cubic silicon (No. 229), Ba as a dilute alloying solute | ML-DFT (r2SCAN) | solution enthalpy referenced to the pure solute element 3.22 eV